## AlBeCo₂ (I4̄)
ML-r2SCAN results
phonon-limited resistivity at 300 K: 10.9 μΩ cm

## sodium triniobate (NaNb₃O₈) (C2/c)
ML-r2SCAN results
remark: without LO-TO splitting
top optical phonon: 915 cm-1

## TiVSb (I4/mmm), (001) surface
ML-PBEsol results
work function: 3.64 eV

## Au₄Ba₃Mg₄ (Immm)
ML-r2SCAN results
plasma frequency: 3.39 eV

## Ga₀.₁₂₅In₀.₈₇₅P/In₀.₅Al₀.₅As₀.₇₅P₀.₂₅ on a (001) GaAs substrate
ML-HSE06 with spin–orbit coupling results
remark: this method failed a lab check
electron barrier from the first layer into the second: 0.35 eV

## Cu₂HgK₂S₅ (Cm), neutral vacant S site, S-rich chemical potentials
ML-r2SCAN results
defect formation energy: 0.24 eV

## BaBe4O5 (C2), (100) surface
an ML model of the study of adsorption in HSE06 (starting from r²SCAN's structures) results
adsorption energy of F by HSE06: 0.04 eV

## CRu₂Si₂Y₂ (C2/m)
ML-r2SCAN results
plasma frequency: 3.14 eV

## a-(Ta₂O₅)₀.₄₃₃(WO₃)₀.₄₂₅(Al₂O₃)₀.₁₄₂
ML-r²SCAN+rVV10 results
remark: a learned potential made the glass
density: 6.22 g/cm³

## Mg₃N₃OTa (R3m)
ML-r2SCAN results
mean electron mass: 0.50 m_e

## F₇Lu₂Na (R3̄m)
ML-r2SCAN results
predicted band gap: 7.12 eV

## Ca₄O₁₀Ti₃ (Cmce), (111) facet
ML-r²SCAN+U results
surface energy: 1.16 J/m2

## AsAu₃Cu₃PdV₁₂ (Pm3̄), (100) facet
ML-PBEsol results
surface energy: 2.36 J/m2

## R-3m SrSn2As2(0001) on P63/mmc Al5C3N(0001)
ML-r²SCAN+rVV10 with HSE06 band edges results
remark: this method failed a lab check
electron barrier: 1.04 eV

## FInSe₂Sr (P4/nmm)
ML-r²SCAN+rVV10 results
energy of formation: -2.09 eV/atom

## monolayer SnS on Pb(100)
ML-r²SCAN+rVV10 with HSE06 band edges results
remark: this method failed a lab check
electron barrier: 0.83 eV

## bilayer Bi2TeSe2
ML-r²SCAN+rVV10 results
remark: this method failed a lab check
work of separation: 0.291 J/m²

## β-Ga₂O₃/β-Al₀.₇₅In₀.₅Ga₀.₇₅O₃ on a (2̄01) β-Al₁.₂₅In₀.₂₅Ga₀.₅O₃ substrate
an ML model of a dielectric-dependent hybrid with spin–orbit coupling results
remark: this method failed a lab check
electron barrier from the first layer into the second: 0.18 eV

## β-Al0.75In0.25GaO3/β-Al1.5Ga0.5O3 on β-Al1.5Ga0.5O3(010)
an ML model of a dielectric-dependent hybrid with spin–orbit coupling results
remark: this method failed a lab check
hole barrier from the first layer into the second: 0.23 eV

## HfS₂ monolayer contacted by NbSe₂
ML-r²SCAN+rVV10 results
unrelaxed work of separation: 0.26 J/m²

## interface between Tl and GaN(0001)
ML-r²SCAN with HSE06 band edges results
remark: this method failed a lab check
electron barrier: 0.51 eV

## GaSb₀.₆₈₇₅As₀.₃₁₂₅/Ge₀.₉₆₈₇₅Si₀.₀₃₁₂₅ on a (110) Ge substrate
ML-HSE06 with spin–orbit coupling results
remark: this method failed a lab check
hole barrier from the first layer into the second: 0.29 eV

## Fe₆GaPd (Pbam)
ML-HSE06 results
predicted band gap: 0.00 eV

## monoclinic zinc tungstate, substitutional Cr impurity at the Zn site
ML-HSE06 results
remark: further charges may be stable
transition level above valence band (0/-1): 4.34 eV

## Rh(001) on ReB2(11−20) (rhenium diboride structure)
ML-r²SCAN+rVV10 results
remark: this method failed a lab check
work of separation: 5.65 J/m²

## Ir₃Mn₂O₈ (P4₃32), (211) facet
ML-RPBE results
adsorption energy of O by RPBE: 0.63 eV

## Ni₂Se (P3̄)
ML-HSE06 results
predicted band gap: 0.00 eV

## O₂₄P₆Ta₃V (P1)
ML-r²SCAN+rVV10 and HSE06 results
electronic permittivity: 2.98

## Be₄O₃Se (P6₃mc), substitutional C impurity at the O site
an ML model of the study of a defect (r²SCAN, against HSE06's band edges, with one trapped carrier's self-interaction removed) results
remark: further charges may be stable
defect's formation energy in mid-gap, under the growth that favours it: 3.31 eV

## Bi(0001) on a LiYF₄(101) (scheelite structure) substrate
ML-r²SCAN+rVV10 results
remark: this method failed a lab check
work of separation: 0.20 J/m²

## YHfGe2 (Pmn21)
ML-r2SCAN results
shear modulus: 63 GPa

## a-Hf₆₀Ni₂₂N₁₈ (at.%)
ML-r2SCAN results
remark: a learned potential made the glass
formation energy: -0.71 eV/atom